# Properties predicted by machine learning for known or invented materials (not calculations)

[ML-r2SCAN] Au12 In4 La3 Y1 in No. 59 (remark: without LO-TO splitting): highest-frequency Γ mode without LO–TO splitting = 169 cm^-1
[ML-r2SCAN] Ir5 Zn3 in No. 69 (remark: without LO-TO splitting): highest-frequency Γ mode without LO–TO splitting = 250 cm^-1
[ML-r2SCAN] Cd16 La7 Mg1 Pt8 in No. 64 (remark: without LO-TO splitting): highest-frequency Γ mode without LO–TO splitting = 190 cm^-1
[ML-r2SCAN+rVV10] CuGeO₃ (copper germanate) in No. 51 (remark: without LO-TO splitting): highest-frequency Γ mode without LO–TO splitting = 849 cm^-1